Estimated by a model fitted to DFT

Formula	Theory	Remark	Work of separation [J/m²]
tetragonal Ni3P(110) on top of cubic InTe(110)	ML-estimated r2SCAN+rVV10	-	1.5
P6/mmm TaB2(10-12) on Pnma TiSi(001)	ML-estimated r2SCAN+rVV10	-	4.4
P4/mmm K2PdCl4(111) on P4/nmm LaOCl(001)	ML-estimated r2SCAN+rVV10	-	0.3
W(100) [Im-3m] on top of tetragonal Ca4P2O(001)	ML-estimated r2SCAN+rVV10	this method failed a lab check: work of separation	2